Machine-learning estimates, not calculations

CoAl (110) bonded to MnP-structured NiSi (210) by surrogate r2SCAN+rVV10 (remark: this method has passed no lab check, and failed one on pairs that react) => ideal work of separation 3.51 J/m²